Estimates from a network trained on simulations (not first-principles results)

When Ir2FeSn2 [I4/mmm, no. 139] is calculated with ML-r²SCAN, the largest atomic moment is 3.2 μB.